Estimated by a model fitted to DFT

formula, method, remark, work of separation [J/m²]
P42/mnm RuO2(100) on P213 CoSi(110), ML-r2SCAN+rVV10, -, 3.44
tetragonal TiSb2(110)/L12 HfIr3(100), ML-r2SCAN+rVV10, -, 3.65
tetragonal MgF2(101)/SnSe(100) [Pnma], ML-r2SCAN+rVV10, -, 0.28
cubic Sc3InN(110)/cubic LiBr(110), ML-r2SCAN+rVV10, this method failed a lab check: work of separation, 0.84
Fm-3m Pt(100) on F-43m CdTe(110), ML-r2SCAN+rVV10, this method failed a lab check: work of separation, 2.15
Im-3m K(100) on F-43m GaAs(110), ML-r2SCAN+rVV10, this method failed a lab check: work of separation, 0.79
P63/mmc Mg(0001) on I4/m Ti5Se4(110), ML-r2SCAN+rVV10, -, 0.82
Ir(001)/YF3(001), ML-r2SCAN+rVV10, this method failed a lab check: a work of adhesion's change between two substrates, 0.89
β-Mo2N(001)/orthorhombic PtO2(100), ML-r2SCAN+rVV10, this method failed a lab check: work of separation, 4.22
TaN(10-11) [P-62m]/cubic ZrMo2(100), ML-r2SCAN+rVV10, -, 4.2
Pb(111)/MgGa2O4(001), ML-r2SCAN+rVV10, this method failed a lab check: a work of adhesion's change between two substrates, 0.41
P63/mmc Ru(10-11) on Ibam SiS2(010), ML-r2SCAN+rVV10, this method failed a lab check: work of separation, 2.26
tetragonal BaS3(001)/tetragonal K2PdCl4(201), ML-r2SCAN+rVV10, -, 0.23
MAX-phase Zr2InN(0001)/hcp Os(10-11), ML-r2SCAN+rVV10, -, 5.7
hcp Tl(0001)/tetragonal InGaSb2(100) [zincblende (110)], ML-r2SCAN+rVV10, this method failed a lab check: work of separation, 0.64
hexagonal MnAs(10-10)/tetragonal ZrO2(001), ML-r2SCAN+rVV10, this method failed a lab check: work of separation, 0.67